Estimated by a model fitted to DFT

ML-r²SCAN predicts that Mn diffusing interstitially in rhombohedral YOF (R-3m) (3+ charge state) has a migration barrier of 1.99 eV.
ML-estimated HSE gives Y on In's site next to a vacancy of O in bixbyite In2O3 (Ia-3) a binding energy (positive if they attract) (Y_In(0) + v_O(+2) → Y_In–v_O(+2)) of -0.14 eV.